Machine-learning estimates, not calculations

compound & symmetry & case & theory & result \\
\hline
wurtzite ZnO & P63mc & As on Zn's site next to Ga on Zn's site & ML-predicted HSE06 & binding energy of the complex formed via As_Zn(+1) + Ga_Zn(+1) → As_Zn–Ga_Zn(+2) -0.4 eV \\
2H-MoS2 & P63/mmc & Nb substituting for Mo paired with P substituting for Mo & estimated HSE06 & fixed-charge binding energy (q = -1) 0.03 eV \\
α-Al2O3 & - & Sr_int, q = +2 & ML-HSE06 & migration barrier 3.08 eV \\
α-quartz SiO2 & - & nearest-neighbour configuration of Na at a site normally held by Si and the P-on-Si substitution & ML-predicted HSE06 & complex binding energy, Na_Si(-2) + P_Si(+1) → Na_Si–P_Si(-1) 2.65 eV \\
wurtzite BeO & - & W in place of one Be atom beside substitutional Li on the Be sublattice & surrogate HSE06 & binding energy (positive if they attract) (Li_Be(-1) + W_Be(-1) → Li_Be–W_Be(-2)) -0.3 eV \\
wurtzite GaN & - & substitutional Zr on the Ga site immediately neighbouring Al at a site normally held by Ga & ML-estimated HSE06 & binding energy of the neutral pair 0.01 eV \\
zinc-blende GaAs & F-43m & Ca occupying one Ga site as a nearest neighbour of substitutional Mo on the Ga site & ML-predicted HSE06 & binding energy of the complex formed via Ca_Ga(-1) + Mo_Ga(+2) → Ca_Ga–Mo_Ga(+1) 0.6 eV \\
Y3Al5O12 & Ia-3d & As substituting O and migrating via a O vacancy with charge -1, garnet & ML-estimated HSE06 & hopping barrier for long-range diffusion 3.65 eV \\